Estimated by a model fitted to DFT

Crystal  Theory  Work per unit area to separate the interface into two free surfaces [J/m2]
P63/mmc Ru(10-11) on P4/mmm FePt(001)  ML-r²SCAN+rVV10  5.26